Within ML-r²SCAN+rVV10, 1L-TiS₃ in contact with Td-MoTe₂ is found to have an energy per unit area to separate the interface into unrelaxed slabs of 0.32 J m⁻².

Within ML-r²SCAN+rVV10, 1L-BiOBr in contact with HfTe₂ is found to have an energy per unit area to separate the interface into unrelaxed slabs of 0.20 J m⁻².

Within ML-r²SCAN+rVV10, monolayer SnSe2 on ZrSiTe is found to have an energy per unit area to separate the interface into unrelaxed slabs of 0.26 J m⁻².

Within ML-r²SCAN+rVV10, monolayer α-In2Se3 (tetrahedral In down) on Pd(111) is found to have an energy per unit area to separate the interface into unrelaxed slabs of 1.19 J m⁻².

Within ML-r²SCAN+rVV10, monolayer GaSe on Ta2Se is found to have an energy per unit area to separate the interface into unrelaxed slabs of 0.28 J m⁻².

Within ML-r²SCAN+rVV10, 1L-BiOCl in contact with Rh(111) is found to have an energy per unit area to separate the interface into unrelaxed slabs of 0.57 J m⁻².

monolayer WSSe (S side down) on Zn(10-10) was studied in ML-r²SCAN+rVV10, where its energy per unit area to separate the interface into unrelaxed slabs equals 0.42 J m⁻².

Within ML-r²SCAN+rVV10, 1L-GeS in contact with Mg(10-10) is found to have an energy per unit area to separate the interface into unrelaxed slabs of 0.78 J m⁻².

Within ML-r²SCAN+rVV10, 1L-HfS₂ in contact with IrTe₂ is found to have an energy per unit area to separate the interface into unrelaxed slabs of 0.26 J m⁻².

Within ML-r²SCAN+rVV10, 1L-WS₂ in contact with Ni(100) is found to have an energy per unit area to separate the interface into unrelaxed slabs of 1.52 J m⁻².

Within ML-r²SCAN+rVV10, 1L-antimonene in contact with ZrN(100) is found to have an energy per unit area to separate the interface into unrelaxed slabs of 1.41 J m⁻².

Within ML-r²SCAN+rVV10, 1L-BiOBr in contact with Ni(100) is found to have an energy per unit area to separate the interface into unrelaxed slabs of 0.70 J m⁻².

Within ML-r²SCAN+rVV10, 1L-MoSi₂N₄ in contact with NiTe₂ is found to have an energy per unit area to separate the interface into unrelaxed slabs of 0.29 J m⁻².

Within ML-r²SCAN+rVV10, 1L-SnSe₂ in contact with Sb(01-12) is found to have an energy per unit area to separate the interface into unrelaxed slabs of 0.38 J m⁻².

1L-Sb₂Te₃ in contact with PdTe₂ was studied in ML-r²SCAN+rVV10, where its energy per unit area to separate the interface into unrelaxed slabs equals 0.32 J m⁻².

Within ML-r²SCAN+rVV10, 1L-HfSe₂ in contact with Ta₂Se is found to have an energy per unit area to separate the interface into unrelaxed slabs of 0.38 J m⁻².

1L-BiOBr in contact with Au(110) was studied in ML-r²SCAN+rVV10, where its energy per unit area to separate the interface into unrelaxed slabs equals 0.45 J m⁻².

Within ML-r²SCAN+rVV10, monolayer GaTe on Ru(0001) is found to have an energy per unit area to separate the interface into unrelaxed slabs of 1.37 J m⁻².

Within ML-r²SCAN+rVV10, 1L-PtTe₂ in contact with HfN(100) is found to have an energy per unit area to separate the interface into unrelaxed slabs of 1.59 J m⁻².

1L-Sb₂Te₃ in contact with WSi₂(110) was studied in ML-r²SCAN+rVV10, where its energy per unit area to separate the interface into unrelaxed slabs equals 1.38 J m⁻².

Within ML-r²SCAN+rVV10, monolayer arsenene on MoSi2(110) is found to have an energy per unit area to separate the interface into unrelaxed slabs of 1.36 J m⁻².

Within ML-r²SCAN+rVV10, 1L-MoSe₂ in contact with Mg(0001) is found to have an energy per unit area to separate the interface into unrelaxed slabs of 0.50 J m⁻².

Within ML-r²SCAN+rVV10, 1L-ZrNCl in contact with Ti(0001) is found to have an energy per unit area to separate the interface into unrelaxed slabs of 1.57 J m⁻².

Within ML-r²SCAN+rVV10, 1L-PdS₂ in contact with NbS₂ is found to have an energy per unit area to separate the interface into unrelaxed slabs of 0.31 J m⁻².

Within ML-r²SCAN+rVV10, 1L-GaS in contact with Rh(111) is found to have an energy per unit area to separate the interface into unrelaxed slabs of 1.23 J m⁻².

1L-SnSe₂ in contact with HfN(100) was studied in ML-r²SCAN+rVV10, where its energy per unit area to separate the interface into unrelaxed slabs equals 2.98 J m⁻².

Within ML-r²SCAN+rVV10, 1L-GaTe in contact with HfTe₂ is found to have an energy per unit area to separate the interface into unrelaxed slabs of 0.23 J m⁻².

monolayer WSi2N4 on Pt3Sn(111) was studied in ML-r²SCAN+rVV10, where its energy per unit area to separate the interface into unrelaxed slabs equals 0.48 J m⁻².

monolayer BiOBr on Hf(10-10) was studied in ML-r²SCAN+rVV10, where its energy per unit area to separate the interface into unrelaxed slabs equals 1.06 J m⁻².

Within ML-r²SCAN+rVV10, monolayer GaSe on Ti2CCl2 is found to have an energy per unit area to separate the interface into unrelaxed slabs of 0.23 J m⁻².

1L-GaTe in contact with ZrC(100) was studied in ML-r²SCAN+rVV10, where its energy per unit area to separate the interface into unrelaxed slabs equals 0.44 J m⁻².

1L-SnSe₂ in contact with PtTe was studied in ML-r²SCAN+rVV10, where its energy per unit area to separate the interface into unrelaxed slabs equals 0.31 J m⁻².